# Properties predicted by machine learning for possibly hypothetical materials (not first-principles results)

ML-r2SCAN+rVV10 gives amorphous Bi50Al33Si14Ti3 oxide (remark: a learned potential made the glass) an energy of formation from the elements of -2.25 eV/atom.

ML-r2SCAN+rVV10 predicts that amorphous ZrO₂-HfO₂-Ta₂O₅ (molar ratio 85:11.4:3.6) (remark: a learned potential made the glass) has an energy of formation from the elements of -3.63 eV/atom.

ML-r2SCAN+rVV10 predicts that amorphous Te₀.₈₇Al₀.₀₇P₀.₀₆O₁.₇₆N₀.₁₅ (remark: a learned potential made the glass) has an energy of formation from the elements of -1.25 eV/atom.

ML-r2SCAN+rVV10 gives amorphous Na₂O-Al₂O₃-La₂O₃ (molar ratio 55:24:21) (remark: a learned potential made the glass) an energy of formation from the elements of -2.74 eV/atom.

ML-r²SCAN predicts that amorphous Fe77Co8P11Y4 (remark: a learned potential made the glass) has an energy of formation from the elements of -0.05 eV/atom.

ML-r2SCAN+rVV10 predicts that amorphous Fe98Ti2 oxide (remark: a learned potential made the glass) has an energy of formation from the elements of -2.00 eV/atom.

ML-r²SCAN gives amorphous Si₇₀B₂₀Ca₇Ta₃ (remark: a learned potential made the glass) an energy of formation from the elements of 0.17 eV/atom.

ML-r2SCAN+rVV10 predicts that amorphous Al₂O₃-SiO₂ (molar ratio 39.9:60.1) (remark: a learned potential made the glass) has an energy of formation from the elements of -3.07 eV/atom.

ML-r²SCAN gives amorphous Fe₆₂B₂₃Ge₉Hf₆ (remark: a learned potential made the glass) an energy of formation from the elements of -0.03 eV/atom.

ML-r2SCAN+rVV10 predicts that amorphous Pb₄₀Te₃₄S₂₆ (remark: a learned potential made the glass) has an energy of formation from the elements of -0.29 eV/atom.

ML-r2SCAN+rVV10 gives amorphous Hf₀.₅₉Zr₀.₄₁O₀.₃₈N₁.₀₈ (remark: a learned potential made the glass) an energy of formation from the elements of -2.25 eV/atom.

ML-r2SCAN+rVV10 gives amorphous Al₀.₄₆Si₀.₃₅W₀.₁₉O₀.₇₈N₀.₇₈ (remark: a learned potential made the glass) an energy of formation from the elements of -1.97 eV/atom.